tetragonal Mg2BeZnSe4 in I-42m, no. 121, 300 K
functional: ML-r2SCAN+rVV10
lattice thermal conductivity without isotope scattering: 14.2 W m⁻¹ K⁻¹